Machine-learning estimates, not calculations

With ML-estimated r2SCAN+rVV10, we obtain for Fm-3m CaF2(111) on Immm CsS(010) a separation work of 0.3 J/m2.
With ML-estimated r2SCAN+rVV10, we obtain for the TiRe(110)/LiGa(110) interface a separation work of 3.5 J/m2.
With ML-estimated r2SCAN+rVV10, we obtain for the NbB$_{2}$(0001)/Mo(110) interface a separation work of 5.5 J/m2.
Calculations on Pm-3m ScPt3(100) on Pnma Sr3GeO(100) with ML-estimated r2SCAN+rVV10 (remark: this method failed a lab check: work of separation) yield a separation work of 2.3 J/m2.
With ML-estimated r2SCAN+rVV10, we obtain for P4/mcc NbTe4(100) on Im-3m Ta(110) a separation work of 2.2 J/m2.
With ML-estimated r2SCAN+rVV10, we obtain for the MnIr(101)/PbI$_{2}$(0001) interface (remark: this method failed a lab check: work of separation) a separation work of 0.6 J/m2.
With ML-estimated r2SCAN+rVV10, we obtain for the MgV$_{2}$O$_{6}$(001)/Y$_{2}$GeO$_{5}$(20-1) interface a separation work of 1.1 J/m2.
Calculations on the Ru$_{2}$Si(001)/Sr$_{2}$Sn(100) interface with ML-estimated r2SCAN+rVV10 (remark: this method failed a lab check: work of separation) yield a separation work of 1.8 J/m2.
With ML-estimated r2SCAN+rVV10, we obtain for a film of RuAl(110) on RuB$_{2}$(110) (remark: this method has passed no lab check, and failed one on pairs that react) an ideal work of separation (W$_{sep}$) of 4.3 J/m2.
Calculations on the TaAs(103)/Mg(10-10) interface with ML-estimated r2SCAN+rVV10 yield a separation work of 1.5 J/m2.
Calculations on the ZrOS(110)/Rb$_{2}$Se(110) interface with ML-estimated r2SCAN+rVV10 yield a separation work of 1 J/m2.
With ML-estimated r2SCAN+rVV10, we obtain for the LuPd(110)/Li$_{2}$ZrF$_{6}$(10-10) interface (remark: this method failed a lab check: work of separation) a separation work of 0.8 J/m2.
Calculations on a film of Cr(110) on BaSO$_{4}$(100) with ML-estimated r2SCAN+rVV10 (remark: this method failed a lab check: a work of adhesion's change between two substrates) yield an ideal work of separation (W$_{sep}$) of 0.9 J/m2.
Calculations on the Na$_{4}$OI$_{2}$(001)/TeO$_{2}$(101) interface with ML-estimated r2SCAN+rVV10 yield a separation work of 0.4 J/m2.
Calculations on the CoGa(110)/hexagonal CdS(11-20) interface with ML-estimated r2SCAN+rVV10 (remark: this method failed a lab check: work of separation) yield a separation work of 0.9 J/m2.
Calculations on P4/mcc TaTe4(100) on P21/m TaSe3(10-2) with ML-estimated r2SCAN+rVV10 yield a separation work of 0.3 J/m2.
With ML-estimated r2SCAN+rVV10, we obtain for P63/mmc WS2(0001) on R-3m AgScO2(11-20) a separation work of 0.4 J/m2.
With ML-estimated r2SCAN+rVV10, we obtain for P42/mnm IrO2(110) on P6/mmm TaB2(10-12) a separation work of 4.5 J/m2.
Calculations on the SrMg(110)/ScS(100) interface with ML-estimated r2SCAN+rVV10 yield a separation work of 0.8 J/m2.
With ML-estimated r2SCAN+rVV10, we obtain for the V$_{3}$B$_{4}$(001)/Ta$_{4}$N$_{5}$(001) interface a separation work of 5.9 J/m2.
With ML-estimated r2SCAN+rVV10, we obtain for the Bi$_{2}$Te$_{3}$(0001)/LaSeF(0001) interface a separation work of 0.3 J/m2.
Calculations on the CoSi(110)/WN(10-12) interface with ML-estimated r2SCAN+rVV10 yield a separation work of 4.3 J/m2.
With ML-estimated r2SCAN+rVV10, we obtain for the Ge$_{2}$Sb$_{2}$Te$_{5}$(0001)/GeS(100) interface a separation work of 0.3 J/m2.
Calculations on the W$_{2}$C(010)/Ta$_{2}$O$_{5}$(110) interface with ML-estimated r2SCAN+rVV10 (remark: this method failed a lab check: work of separation) yield a separation work of 2.3 J/m2.